Machine-learning estimates, not calculations

tetragonal Ba<sub>3</sub>In<sub>2</sub>O<sub>6</sub>(001)/tetragonal PbTiO<sub>3</sub>(210) junction by estimated r²SCAN+rVV10 → interface separation energy 1.55 J/m2
hexagonal WB<sub>2</sub>(0001)/cubic LuPd(110) junction by estimated r²SCAN+rVV10 → interface separation energy 3.62 J/m2
tetragonal CuAl<sub>2</sub>(110)/tetragonal MoSi<sub>2</sub>(101) junction by estimated r²SCAN+rVV10 → interface separation energy 2.96 J/m2
I4/mmm Sr2ZnN2(001) on I41/a CaZnF4(112) by estimated r²SCAN+rVV10 → interface separation energy 0.7 J/m2
Fm-3m Au(111) on P-3m1 BaMg2Bi2(0001) by estimated r²SCAN+rVV10 (remark: this method failed a lab check: work of separation) → interface separation energy 1.36 J/m2
bcc W(110)/hexagonal Ni<sub>3</sub>N(0001) junction by estimated r²SCAN+rVV10 → interface separation energy 5.64 J/m2
bcc Na(110)/cubic SrTl(110) junction by estimated r²SCAN+rVV10 → interface separation energy 0.81 J/m2
antiperovskite Ti<sub>3</sub>InN(100)/cubic BaO(100) junction by estimated r²SCAN+rVV10 (remark: this method failed a lab check: work of separation) → interface separation energy 1.49 J/m2